According to ML-r2SCAN+rVV10, Ca4MgSe5 (space group R-3m) (at 300 K) has a median lifetime (heat carriers) of 8.3 ps.